C₆H₅P₅ (P1̄) was studied in ML-r2SCAN+rVV10, where its estimated E_gap equals 2.52 eV. Within ML-DFT (r2SCAN), Pd₆CuAg (P4/mmm) is found to have an estimated E_gap of 0.00 eV. TaSn₂ (P6₄22) was studied in ML-DFT (r2SCAN), where its estimated E_gap equals 0.00 eV. AlCd₂Si₇Ni₁₁Pd₂ (P3m1) was studied in ML-DFT (r2SCAN), where its estimated E_gap equals 0.00 eV. Within ML-r2SCAN+U, NiTc₂O₈ (C2/m) is found to have an estimated E_gap of 3.03 eV. Within ML-DFT (r2SCAN), LaBiO₂S (P2₁/m) is found to have an estimated E_gap of 2.86 eV. Within ML-DFT (r2SCAN), platinum(III) oxide (Ama2) is found to have an estimated E_gap of 0.00 eV. LiScRhBi (F-43m) was studied in ML-DFT (PBEsol), where its estimated E_gap equals 0.46 eV. Within ML-DFT (r2SCAN), Li₂AuVO₂ (P3̄m1) is found to have an estimated E_gap of 0.00 eV. Sr₂BiAlTe₅ (P3̄m1) was studied in ML-r2SCAN+rVV10, where its estimated E_gap equals 0.93 eV. Within ML-r2SCAN+U, Cu3Mo2O9 (Pnma) is found to have an estimated E_gap of 2.04 eV. RhGa₂Al₃ (P2₁2₁2₁) was studied in ML-DFT (r2SCAN), where its estimated E_gap equals 0.00 eV. Within ML-DFT (r2SCAN), Bi2SnO6 (P-31c) is found to have an estimated E_gap of 0.35 eV. Cr₄O₅I₃ (Pmm2) was studied in ML-DFT (r2SCAN), where its estimated E_gap equals 0.00 eV. Within ML-DFT (r2SCAN), Y₂MgSn₂ (P4/mbm) is found to have an estimated E_gap of 0.00 eV. Mg3Tl3Si2Hg2F21 (P312) was studied in ML-DFT (r2SCAN), where its estimated E_gap equals 3.39 eV. Within ML-DFT (PBEsol), Pd₂AlBi (P4/mmm) is found to have an estimated E_gap of 0.00 eV. Within ML-DFT (r2SCAN), Hf₃Zr₂Ta₁₀Ge₁₅Ir₂₀ (Cm) is found to have an estimated E_gap of 0.74 eV. Within ML-r2SCAN+rVV10, Lu₂MgHfTe₆ (P3̄1m) is found to have an estimated E_gap of 0.82 eV. Ta₁₄CrAs₁₄C₈ (P4mm) was studied in ML-DFT (r2SCAN), where its estimated E_gap equals 0.00 eV. Within ML-DFT (r2SCAN), Sc2HfTiPt4 (Fmmm) is found to have an estimated E_gap of 0.00 eV. Within ML-DFT (r2SCAN), BaPtIr2O6 (Cmmm) is found to have an estimated E_gap of 0.00 eV. Within ML-DFT (r2SCAN), Al₇Fe₁₄GePt₈W₇ (Pmmn) is found to have an estimated E_gap of 0.00 eV. Within ML-r2SCAN+U, Bi2Cr2O7 (C2/m) is found to have an estimated E_gap of 0.80 eV.